MgNiPd8Se3 (Cmme, No. 67) by ML-r2SCAN => plasma frequency 2.6 eV